The following values are all machine-learning estimates of the named functional's results, rather than calculations or measurements. Some random noise has been added.

Evaluating the association energy for neutral pair from neutral constituents (> 0 is attractive) for F on Te's site next to interstitial H in ZnTe (F-43m) with surrogate HSE gives 1.39 eV.
Q: What is the surrogate HSE binding energy (positive if they attract) (between neutral defects) for a vacancy of Si next to Mg on Ge's site in zinc-blende SiGe (F-43m, an ordered alloy)? A: 2.6 eV.
Property: binding energy Eb (neutral pair from neutral constituents, positive if bound); system: Cr on Mo's site next to Na on Mo's site in 2H-MoS2 (P63/mmc); surrogate HSE value: 0.3 eV.
This section concerns an interstitial Ta atom at the interface that Si(111) forms with Sn (remark: an idealized interface), whose segregation energy (minimum dopant energy over interface sites minus its energy within the semiconductor) in surrogate r²SCAN is -1.7 eV.
Within the surrogate r2SCAN+rVV10 approximation, the separation energy per unit area (after relaxation, impurity kept on the side that minimizes the energy) for Tl(0001) on TaSi2(10-11) with Mn impurities at 4.1e14 cm⁻² trapped beneath the film (remark: this method has passed no lab check, and failed one on pairs that react) takes the value 1.8 J/m^2.
This section concerns a defect pair of a vanadium dopant on a magnesium site and a magnesium vacancy in B1 magnesia, whose association energy (> 0 is attractive) for neutral pair from neutral constituents in surrogate HSE is about 4.8 eV.
